Properties predicted by machine learning for real and hypothetical materials

With ML-DD-RSH-CAM, we obtain for a bismuth substitutional on selenium in BaAg2SnSeS3 (P1) (remark: further charges may be stable) a transition level above valence band (0/-1) of 0.60 eV.
Calculations on a sulfur vacancy defect in In3GaS4 (R3m) (in the growth regime where the defect forms most readily) with ML-r2SCAN+rVV10 with HSE06 band edges (remark: further charges may be stable) yield a formation energy with Fermi level in mid gap of 1.03 eV.